Rough figures, taken from calculations and perturbed at random

Q: What does approximate HSE06 give for an extra, interstitial H atom beside C in place of one O atom in monoclinic ZrO2?
A: The ε(+3/+1) above the valence band maximum is 2.35 eV.

Task: estimate the approximate HSE06 result for the Cd_Ga substitutional defect directly beside Al on the Ga sublattice in wurtzite GaN.
Answer: 0/-1 level, VBM-referenced 0.22 eV

Q: What does approximate HSE06 give for B on C's site next to B on Si's site in 4H-SiC?
A: The binding energy (positive if they attract) (B_C(-1) + B_Si(-1) → B_C–B_Si(-2)) is -0.82 eV.

Task: estimate the approximate HSE06 result for the nearest-neighbour pair of La substituting for Hf and interstitial H in monoclinic HfO2.
Answer: binding energy of the complex formed via La_Hf(-1) + H_i(+1) → La_Hf–H_i(0) 0.01 eV